# Properties predicted by machine learning for known or invented materials

Calculations on the SrF2(110) (Fm-3m)/Ca3SnO(100) (Pm-3m) interface with ML-r²SCAN+rVV10 with HSE06 band edges yield a band offset VBM(SrF2) − VBM(Ca3SnO) of -7.25 eV.

Calculations on MgTe/ZnS on CdTe(001) with ML-HSE06+SOC (remark: this method failed a lab check) yield a band offset VBM(MgTe) − VBM(ZnS) of -0.16 eV.

Calculations on La dissolved in Ta at 400 K with ML-r²SCAN yield a Gibbs free energy of grain boundary segregation of -1.35 eV.

Calculations on the CaPtF6(11-20) (R-3)/KLaO2(0001) (R-3m) interface with ML-r²SCAN+rVV10 with HSE06 band edges yield a band offset VBM(CaPtF6) − VBM(KLaO2) of -3.14 eV.

Calculations on a monoclinic In4Zn9Te11(110) slab [Pm, no. 6] with ML-r²SCAN+rVV10 yield a specific surface energy of 0.38 J/m^2.

With ML-r²SCAN+rVV10, we obtain for monoclinic RhBa8As3Br4 [Pc, no. 7] a bulk modulus B0 of 29.9 GPa.

With ML-r²SCAN, we obtain for amorphous SiO2/HfO2 with an oxide layer of 75% U and 25% Li (remark: a learned potential made the glass; this method failed a lab check; the HfO2 is largely crystalline) a threshold voltage shift of -0.427 V.

Calculations on tetragonal CuGeSb2 [I-42d, no. 122] with ML-r²SCAN+rVV10 yield a formation enthalpy of 0.13 eV/atom.

With ML-HSE06+SOC, we obtain for the In0.3125Ga0.6875As0.375P0.625/Zn0.5Cd0.5S0.1875Se0.375Te0.4375 heterojunction on GaAs(001) (remark: this method failed a lab check) a band offset CBM(Zn0.5Cd0.5S0.1875Se0.375Te0.4375) − CBM(In0.3125Ga0.6875As0.375P0.625) of -0.07 eV.

Calculations on monoclinic CdCs2SbH [P2_1/m, no. 11] with ML-r²SCAN yield a hole effective mass of 1.18 m_e.

With ML-r²SCAN, we obtain for orthorhombic In2ZnMg2 [Amm2, no. 38] a modulus of rigidity of 15.9 GPa.

Calculations on cubic Hf4BN3 [Pm-3m, no. 221] with ML-r²SCAN yield an electrical resistivity at 300 K of 19.8 μΩ·cm.